At the ML-r²SCAN+U level, LiCuNiMn3O8 [P2_13] shows a hole mass of 5.9 m_e.

At the ML-r²SCAN+rVV10 level, a (311) slab of Y2Pd2O7 [Fd-3m] shows an ionization energy of 5.10 eV.

At the ML model of a learned potential level, glassy Si0.55Ta0.28Ti0.17Ox shows a density of 3.73 g/cm³.

According to ML-DFT-HSE06, Rb2NaTlCl4 [P2/m] has an estimated band gap of 4.66 eV.

At the ML-r²SCAN+rVV10 level, amorphous Si52B48 oxynitride with 36% N (remark: a learned potential made the glass) shows a Young's modulus of 85 GPa.

According to ML-r²SCAN+rVV10 with HSE06 band edges, the SrAg5(10-10) [P6/mmm]/CsPbBr3(100) [Pm-3m] interface, lattice match 2 (remark: this method failed a lab check) has an electron barrier of 0.04 eV.

At the ML-DFT-r2SCAN level, Hf6MoZn5 [Cmmm] shows an energy of formation of -0.23 eV/atom.

According to ML-DFT-r2SCAN, amorphous Si93Al7 oxynitride with 26% N (remark: a learned potential made the glass) has a formation energy of -2.34 eV/atom.

At the ML-r²SCAN+U level, Ca2Mg2Np3Co3O16 [Amm2] shows a hole mass of 7.1 m_e.

At the ML-r²SCAN+rVV10 level, CsY3NpAgS8 [Cmc2_1] shows an energy of formation of -1.88 eV/atom.

At the ML-DFT-r2SCAN level, a (210) slab of YPdSn [F-43m] shows a surface energy of 1.19 J/m2.

At the ML-r²SCAN+rVV10 level, Sr6Nb2O11 [P-3m1] shows a mean electron mass of 1.57 m_e.

At the ML-DFT-r2SCAN level, a (131) slab of TiRh [Cmmm] shows a surface energy of 1.92 J/m2.

At the ML model of a learned potential level, amorphous As22Sb18S60 shows a density of 3.45 g/cm³.

At the ML-DFT-r2SCAN level, the Al host with B solute at T = 750 K shows a free energy of segregation to grain boundaries of -0.77 eV.

At the ML-HSE06 + spin-orbit coupling level, the In0.625Al0.375As0.625Sb0.375/Ge heterojunction, coherently strained to (001)-oriented InAs (remark: this method failed a lab check) shows an electron barrier from the first layer into the second of -0.47 eV.